Estimated by a model fitted to DFT

{"formula": "m-HfO2", "case": "complex of substitutional fluorine on the oxygen sublattice and interstitial copper", "xc": "surrogate HSE06", "binding energy (positive if they attract) (F_O(+1) + Cu_i(+2) → F_O–Cu_i(+3)) [eV]": -0.42}